{"compound": "glassy La2O3–Nb2O5–TiO2 (38.5 mol% La2O3, 25.4 mol% Nb2O5, 36.1 mol% TiO2)", "method": "ML-r²SCAN with HSE06's shift", "remark": "a learned potential made the glass; this method failed a lab check", "estimated Tauc gap [eV]": 4.55}
{"compound": "glassy Ge9Te84Se7 (at.%)", "method": "ML-r²SCAN with HSE06's shift", "remark": "a learned potential made the glass; this method failed a lab check", "estimated Tauc gap [eV]": 0.57}
{"compound": "glassy Nb2O5–CaO–SiO2 (26.6 mol% Nb2O5, 44.3 mol% CaO, 29.1 mol% SiO2)", "method": "ML-r²SCAN with HSE06's shift", "remark": "a learned potential made the glass; this method failed a lab check", "estimated Tauc gap [eV]": 4.62}
{"compound": "glassy B2O3–CaO–Al2O3 (50.8 mol% B2O3, 41.3 mol% CaO, 7.9 mol% Al2O3)", "method": "ML-r²SCAN with HSE06's shift", "remark": "a learned potential made the glass; this method failed a lab check", "estimated Tauc gap [eV]": 6.91}
{"compound": "glassy Hf0.69Al0.31O1.58N0.18", "method": "ML-r²SCAN with HSE06's shift", "remark": "a learned potential made the glass; this method failed a lab check", "estimated Tauc gap [eV]": 4.55}
{"compound": "glassy Nb2O5-Ta2O5 (molar ratio 97:3)", "method": "ML-r²SCAN with HSE06's shift", "remark": "a learned potential made the glass; this method failed a lab check", "estimated Tauc gap [eV]": 4.13}
{"compound": "glassy Zr14Sb9Te51Se26 (at.%)", "method": "ML-r²SCAN with HSE06's shift", "remark": "a learned potential made the glass; this method failed a lab check", "estimated Tauc gap [eV]": 0.85}
{"compound": "glassy SiO2-TiO2 (molar ratio 70:30)", "method": "ML-r²SCAN with HSE06's shift", "remark": "a learned potential made the glass; this method failed a lab check", "estimated Tauc gap [eV]": 4.83}
{"compound": "glassy Te18Se82 (at.%)", "method": "ML-r²SCAN with HSE06's shift", "remark": "a learned potential made the glass; this method failed a lab check", "estimated Tauc gap [eV]": 1.11}
{"compound": "glassy P0.66Zr0.34O2.06N0.18", "method": "ML-r²SCAN with HSE06's shift", "remark": "a learned potential made the glass; this method failed a lab check", "estimated Tauc gap [eV]": 5.13}
{"compound": "amorphous Hf65Y35 oxynitride with 25% N", "method": "ML-r²SCAN with HSE06's shift", "remark": "a learned potential made the glass; this method failed a lab check", "estimated Tauc gap [eV]": 3.77}
{"compound": "glassy Al2O3–La2O3–SiO2–B2O3 (46.9 mol% Al2O3, 19.5 mol% La2O3, 23 mol% SiO2, 10.6 mol% B2O3)", "method": "ML-r²SCAN with HSE06's shift", "remark": "a learned potential made the glass; this method failed a lab check", "estimated Tauc gap [eV]": 6.39}
{"compound": "glassy Zr0.57Hf0.36Ba0.07O0.77N0.77", "method": "ML-r²SCAN with HSE06's shift", "remark": "a learned potential made the glass; this method failed a lab check", "estimated Tauc gap [eV]": 3.05}
{"compound": "amorphous Co82La18 oxide", "method": "ML-r²SCAN with HSE06's shift", "remark": "a learned potential made the glass; this method failed a lab check", "estimated Tauc gap [eV]": 3.79}
{"compound": "amorphous In63Ta26Ba11 oxide", "method": "ML-r²SCAN with HSE06's shift", "remark": "a learned potential made the glass; this method failed a lab check", "estimated Tauc gap [eV]": 3.46}
{"compound": "amorphous B88Al12 oxynitride with 5% N", "method": "ML-r²SCAN with HSE06's shift", "remark": "a learned potential made the glass; this method failed a lab check", "estimated Tauc gap [eV]": 6.83}